Estimated by a model fitted to DFT

{"formula": "bixbyite In2O3", "case": "Ba_In-Na_i pair", "xc": "ML-predicted HSE06", "remark": "shallow levels aren't counted", "transition level for +1/0 relative to the VBM [eV]": 0.51}
{"formula": "wurtzite GaN", "sg": "P63mc", "case": "complex of Sb in place of one Ga atom and a Ga atom at an interstitial site", "xc": "surrogate HSE06", "remark": "shallow levels aren't counted", "+5/+3 level relative to the VBM [eV]": 1.13}
{"formula": "anatase TiO2", "case": "nearest-neighbour pair of S at a site normally held by O and the Cu interstitial", "xc": "estimated HSE06", "remark": "shallow levels aren't counted", "thermodynamic charge transition level (+8/+7) from the valence band [eV]": 1.06}
{"formula": "wurtzite ZnO", "sg": "P63mc", "case": "Cl on O's site next to Ta on Zn's site", "xc": "surrogate HSE06", "remark": "shallow levels aren't counted", "E(+3/+2) − E_VBM [eV]": 1.64}
{"formula": "hexagonal La2O3", "sg": "P-3m1", "case": "nearest-neighbor pair of a N atom at an interstitial site and a Br atom occupying an O site", "xc": "ML-estimated HSE06", "remark": "shallow levels aren't counted", "E(+4/+3) − E_VBM [eV]": 1.29}
{"formula": "β-Si3N4", "case": "Se on N's site next to interstitial Cr", "xc": "surrogate HSE06", "remark": "shallow levels aren't counted", "+1/0 level relative to the VBM [eV]": 4.14}
{"formula": "zircon, ZrSiO4", "case": "O on Zr's site next to Re on Si's site", "xc": "ML-predicted HSE06", "remark": "shallow levels aren't counted", "+1/0 level relative to the VBM [eV]": 2.95}
{"formula": "o-HfO2", "sg": "Pca21", "case": "Sc on Hf's site next to interstitial Be", "xc": "surrogate HSE06", "remark": "shallow levels aren't counted", "-1/-3 level, VBM-referenced [eV]": 5.62}
{"formula": "alpha-quartz GeO2", "case": "Cl on O's site next to Mn on Ge's site", "xc": "estimated HSE06", "remark": "shallow levels aren't counted", "ε(+2/+1) above the valence band maximum [eV]": 1.25}
{"formula": "C", "sg": "Fd-3m", "case": "Al_C substitutional defect with the Cu interstitial as its nearest neighbour", "xc": "ML-predicted HSE06", "remark": "shallow levels aren't counted", "ε(-1/-2) above the valence band maximum [eV]": 5.09}
{"formula": "c-BN", "case": "Ta substituting for B and the Na interstitial on neighbouring sites", "xc": "estimated HSE06", "remark": "shallow levels aren't counted", "-1/-2 level, VBM-referenced [eV]": 5.74}
{"formula": "θ-Al2O3", "sg": "C2/m", "case": "Ag on Al's site next to Ca on Al's site", "xc": "surrogate HSE06", "remark": "shallow levels aren't counted", "transition level above valence band (-2/-3) [eV]": 2.98}